A fitted model's guesses for materials that may not exist.

* In0.4375Al0.5625As0.25P0.75/In0.0625Ga0.9375As on GaAs(001): ML-HSE06 + spin-orbit coupling predicted bandgap of In0.4375Al0.5625As0.25P0.75 2.1 eV
* V3NbSe8 (Cm): ML-r²SCAN+rVV10 vibrational Helmholtz energy A_vib at 298 K -18 meV/atom
* Pnma Ca2Si(100) on Cc Cu2SnS3(010): ML-r²SCAN+rVV10 with HSE06 band edges CBO (Ca2Si − Cu2SnS3) 0.5 eV
* Zr2CuSi2 (C2/m): ML-r²SCAN absorptive part of the interband relative permittivity at 3 eV 15